A fitted model's guesses for real and hypothetical materials (not simulated directly)

Crystal	Symmetry	Method	Density of states at the Fermi level [per eV per atom]
MnPd6Mg5	Cmmm	ML-r2SCAN	0.268
tetragonal Ru2Sb3O10	P4_2/mnm	ML-SCAN	0.202